Machine-learning estimates, not calculations

tetragonal TaO2(110)/cubic FeRh(110)
functional: ML-r2SCAN+rVV10
separation work: 1.91 J m-2

C40 NbGe2(10-10)/tetragonal PbClF(001)
functional: ML-r2SCAN+rVV10
remark: this method failed a lab check: work of separation
separation work: 0.81 J m-2

cubic NiAl(110)/triclinic Te3SeO8(001)
functional: ML-r2SCAN+rVV10
remark: this method failed a lab check: work of separation
separation work: 0.54 J m-2

cubic ScSb(100)/tetragonal FePd(101)
functional: ML-r2SCAN+rVV10
separation work: 2.16 J m-2

Co(0001) on CaSnO3(001) (orthorhombic perovskite structure)
functional: ML-r2SCAN+rVV10
remark: this method failed a lab check: a work of adhesion's change between two substrates
ideal work of separation (W_sep): 2.11 J m-2

fcc Co(100)/cubic LiBr(100)
functional: ML-r2SCAN+rVV10
remark: this method failed a lab check: work of separation
separation work: 0.44 J m-2

Pd(001) on top of Mo-terminated MoB2(0001)
functional: ML-r2SCAN+rVV10
remark: this method has passed no lab check, and failed one on pairs that react
ideal work of separation (W_sep): 5.04 J m-2

C15 LuIr2(111)/rhombohedral Al2O3(01-12)
functional: ML-r2SCAN+rVV10
remark: this method failed a lab check: work of separation
separation work: 1.79 J m-2

P63/mmc Ti2GaN(0001) on Cmcm TaB(111)
functional: ML-r2SCAN+rVV10
separation work: 4.74 J m-2

trigonal SiTe2(0001)/tetragonal Sr3Ti2O7(001)
functional: ML-r2SCAN+rVV10
remark: this method failed a lab check: work of separation
separation work: 0.4 J m-2

Ir(001) on top of MoSi2(101)
functional: ML-r2SCAN+rVV10
remark: this method has passed no lab check, and failed one on pairs that react
ideal work of separation (W_sep): 5.07 J m-2

hexagonal ZnO(10-10)/rhombohedral MgPdF6(0001)
functional: ML-r2SCAN+rVV10
separation work: 1.06 J m-2

cubic ScAl3(110)/orthorhombic LaInO3(001)
functional: ML-r2SCAN+rVV10
remark: this method failed a lab check: work of separation
separation work: 3.03 J m-2

F-43m GaAs(110) on P21/m Bi2In4S9(001)
functional: ML-r2SCAN+rVV10
separation work: 0.97 J m-2

rock-salt HoAs(100)/cubic ErSb(100)
functional: ML-r2SCAN+rVV10
separation work: 0.88 J m-2

rhombohedral Bi4Se3(0001)/hexagonal Re(0001)
functional: ML-r2SCAN+rVV10
separation work: 1.97 J m-2

hexagonal Mg(0001)/cubic LiZn(111)
functional: ML-r2SCAN+rVV10
separation work: 1 J m-2

cubic SrPd2(111)/hexagonal MoS2(0001)
functional: ML-r2SCAN+rVV10
remark: this method failed a lab check: work of separation
separation work: 1.24 J m-2

zinc-blende BeTe(100)/cation-ordered rock-salt Li3NbO4(100)
functional: ML-r2SCAN+rVV10
separation work: 1.07 J m-2

hexagonal WC(10-10)/monoclinic TaS3(10-2)
functional: ML-r2SCAN+rVV10
separation work: 0.73 J m-2

cubic CdS(100)/cubic Rb2O(111)
functional: ML-r2SCAN+rVV10
separation work: 0.88 J m-2

hexagonal LaCu2(10-10)/perovskite KMgH3(110)
functional: ML-r2SCAN+rVV10
remark: this method failed a lab check: work of separation
separation work: 1.1 J m-2

monoclinic Te2O5(001)/rhombohedral SmSI(0001)
functional: ML-r2SCAN+rVV10
separation work: 0.14 J m-2

tetragonal Ta2Se(001)/hexagonal Be(0001)
functional: ML-r2SCAN+rVV10
separation work: 0.54 J m-2